Surrogate-model predictions

With ML-r2SCAN+rVV10, we obtain for Ti(0001) on BeAl2O4(100) (olivine structure) (remark: this method failed a lab check: a work of adhesion's change between two substrates) a work of interfacial separation per unit area of 2.4 J/m².

With ML-r2SCAN+rVV10, we obtain for Fm-3m GdSb(100) on Im-3m Li(110) an interface separation energy of 1.5 J/m².

With ML-r2SCAN+rVV10, we obtain for marcasite-type CuSe₂(010) on tetragonal CuInSe₂(101) (remark: this method failed a lab check: work of separation) an interface separation energy of 0.3 J/m².

With ML-r2SCAN+rVV10, we obtain for Pm-3m Fe4N(110) on Pm-3m NdCd(100) an interface separation energy of 3.4 J/m².

With ML-r2SCAN+rVV10, we obtain for hexagonal Nb₂AlC(0001) on orthorhombic TlI(111) (remark: this method failed a lab check: work of separation) an interface separation energy of 1.3 J/m².

Calculations on scheelite-type HfGeO₄(001) on trigonal TiS₂(0001) with ML-r2SCAN+rVV10 yield an interface separation energy of 0.2 J/m².

With ML-r2SCAN+rVV10, we obtain for ε-TaN-type TaN(101̄1) covered by Ce(001) (remark: this method has passed no lab check, and failed one on pairs that react) a work of interfacial separation per unit area of 3.3 J/m².

Calculations on Pm-3m ThRh3(110) on Pnnm RuSb2(101) with ML-r2SCAN+rVV10 (remark: this method failed a lab check: work of separation) yield an interface separation energy of 3.4 J/m².

With ML-r2SCAN+rVV10, we obtain for C15 LuIr₂(111) on marcasite-type CuSe₂(101) an interface separation energy of 3.4 J/m².

With ML-r2SCAN+rVV10, we obtain for Pmn21 Te2SO7(110) on R-3m KDyS2(10-14) an interface separation energy of 0.7 J/m².

With ML-r2SCAN+rVV10, we obtain for orthorhombic Sr₂Si(100) on β-TeO₃(011̄2) an interface separation energy of 4.5 J/m².

With ML-r2SCAN+rVV10, we obtain for tetragonal Hf₂Si(211) on tetragonal TiSb₂(101) an interface separation energy of 2.8 J/m².

Calculations on Ruddlesden-Popper Ba₂ZrS₄(001) on cubic MgS(100) with ML-r2SCAN+rVV10 yield an interface separation energy of 0.5 J/m².

Calculations on TaC(110) covered by CuPd(110) with ML-r2SCAN+rVV10 (remark: this method has passed no lab check, and failed one on pairs that react) yield a work of interfacial separation per unit area of 4 J/m².

With ML-r2SCAN+rVV10, we obtain for Pm-3m Ni3Si(110) on P-62m TaN(10-10) an interface separation energy of 4.3 J/m².

Calculations on tetragonal MnGa(001) on cubic SrHg(111) with ML-r2SCAN+rVV10 yield an interface separation energy of 2 J/m².